Values estimated by a neural network for possibly hypothetical materials (not simulated directly).

ML-DFT (r2SCAN) predicts that the (10-10) surface of Hf6NiBi2 in P-62m has an E<sub>vac</sub> − E<sub>F</sub> of 3.98 eV.